β-Al0.75Ga1.25O3/β-Al1.5In0.5O3 on β-AlGaO3(010) | an ML model of a dielectric-dependent hybrid+SOC (remark: this method failed a lab check) | Ev(β-Al0.75Ga1.25O3) - Ev(β-Al1.5In0.5O3) 0.24 eV
CuMg5O6 (space group #12) | ML-r2SCAN+U | estimated bandgap 1.69 eV
Ca2La4Pt3 (space group #12), (31-1) slab | ML-RPBE | RPBE adsorption energy of S -3.03 eV
SrPd5 (space group #191) | ML-r2SCAN | resistivity ρ at 300 K 20.4 micro-ohm cm
melt-quenched amorphous silicon zirconium oxynitride (Zr/(Si+Zr) = 0.28, N/(N+O) = 0.19) | ML-r2SCAN+rVV10 (remark: a learned potential made the glass) | mass per unit volume 3.25 g/cc
melt-quenched amorphous silicon magnesium scandium oxynitride (Mg/(Si+Mg+Sc) = 0.29, Sc/(Si+Mg+Sc) = 0.22, N/(N+O) = 0.17) | ML-HSE06 (remark: a learned potential made the glass) | estimated energy gap including band tails 4.52 eV
Fm-3m YN(100) on R3m MoS2(0001) | ML-r2SCAN+rVV10 (remark: this method failed a lab check) | separation work 0.63 J m-2
Rh2Ir (space group #164) | ML-r2SCAN | shear modulus μ 179 GPa